Cd3S5H4 in P-3m1, no. 164 by ML-r2SCAN+D4 => static εr 10.6
tetragonal CdZnTe2(100) [zincblende (110)]/tetragonal AlInP2(112) [zincblende (110)] heterojunction, fit 2 by ML-r2SCAN+rVV10 with HSE06 band edges => band offset VBM(film) − VBM(substrate) 0.38 eV
AgLi3S2 in Ibam, no. 72 by ML-r²SCAN => static εr 8.8
InAs/In0.5625Ga0.4375As0.9375Sb0.0625 on InP(001) by ML-HSE06 + spin-orbit coupling (remark: this method failed a lab check) => band offset CBM(second layer) − CBM(first layer) 0.13 eV